Rough figures, taken from calculations and perturbed at random.

[approximate r2SCAN] The energy of the lowest-lying structure found with net charge +2 and pair distance 4.5 Å, referenced to the closest pair for zirconium on the yttrium site next to fluorine on the oxygen site in cubic yttria (No. 206) is about -0.13 eV.
Next is a vacancy of Ga next to a vacancy of N in wurtzite GaN (P63mc), where approximate r2SCAN puts the energy of the lowest-lying structure found with net charge 0 and pair distance 3.23 Å, referenced to the closest pair at about 1.6 eV.
According to approximate r2SCAN, the energy of the lowest-lying structure found with net charge +1 and pair distance 3.73 Å, referenced to the closest pair for F on O's site next to Ti on Hf's site in monoclinic HfO2 (P21/c) equals 0.01 eV.
Modelling fluorine on the oxygen site next to arsenic on the germanium site in rutile germania with approximate r2SCAN, one finds that the energy of the lowest-lying structure found with net charge +2 and pair distance 4.33 Å, referenced to the closest pair is -0.4 eV.
The approximate r2SCAN result for the energy of the lowest-lying structure found with net charge +1 and pair distance 3.83 Å, referenced to the closest pair of gallium on the indium site next to fluorine on the oxygen site in c-indium(III) oxide is about 0.21 eV.
This section concerns yttrium on the zirconium site next to carbon on the oxygen site in monoclinic zirconium dioxide (No. 14), whose energy of the lowest-lying structure found with net charge -3 and pair distance 4.52 Å, referenced to the closest pair in approximate r2SCAN is about -0.36 eV.
For substitutional silicon next to substitutional nitrogen in cubic diamond (carbon), we find the approximate r2SCAN energy of the lowest-lying structure found with net charge +1 and pair distance 2.52 Å, referenced to the closest pair to be about 1.16 eV.
This section concerns fluorine on the oxygen site next to aluminum on the titanium site in anatase titania, whose energy of the lowest-lying structure found with net charge 0 and pair distance 4.24 Å, referenced to the closest pair in approximate r2SCAN is 0.31 eV.
Question: For a vacant selenium site next to rhenium on the tungsten site in 2H-tungsten diselenide (No. 194), what is the energy of the lowest-lying structure found with net charge +1 and pair distance 4.81 Å, referenced to the closest pair in approximate r2SCAN? Answer: 0.12 eV.
Note on phosphorus on the selenium site next to niobium on the tungsten site in 2H-tungsten diselenide (No. 194): energy of the lowest-lying structure found with net charge -2 and pair distance 4.81 Å, referenced to the closest pair with approximate r2SCAN is about -0.52 eV.
Within the approximate r2SCAN approximation, the energy of the lowest-lying structure found with net charge +2 and pair distance 4.7 Å, referenced to the closest pair for Al on Mg's site next to F on O's site in MgO (Fm-3m) takes the value -0.52 eV.
Note on a vacant oxygen site next to magnesium on the hafnium site in monoclinic hafnia: energy of the lowest-lying structure found with net charge 0 and pair distance 3.92 Å, referenced to the closest pair with approximate r2SCAN is about 0.9 eV.
This section concerns a phosphorus-on-indium antisite defect next to magnesium on the indium site in cubic indium(III) phosphide (No. 216), whose energy of the lowest-lying structure found with net charge +1 and pair distance 5.91 Å, referenced to the closest pair in approximate r2SCAN is about 0.0 eV.
In this work, the energy of the lowest-lying structure found with net charge 0 and pair distance 4.26 Å, referenced to the closest pair for Al on Sn's site next to F on O's site in rutile SnO2 (P42/mnm) at the approximate r2SCAN level is 0.63 eV.
What does approximate r2SCAN give for the energy of the lowest-lying structure found with net charge +2 and pair distance 4.8 Å, referenced to the closest pair of tellurium on the arsenic site next to silicon on the indium site in CuAu-type InGaAs2 (compositionally ordered alloy)? 0.0 eV.
Turning to strontium on the zirconium site next to nitrogen on the oxygen site in monoclinic zirconium dioxide, the approximate r2SCAN energy of the lowest-lying structure found with net charge -3 and pair distance 3.88 Å, referenced to the closest pair amounts to -0.28 eV.
The energy of the lowest-lying structure found with net charge +3 and pair distance 3.43 Å, referenced to the closest pair obtained with approximate r2SCAN for a vacant oxygen site next to silicon on the aluminum site in alpha-aluminum oxide (No. 167) (remark: Si_Al–v_O can rearrange into a lower defect) is about -0.03 eV.
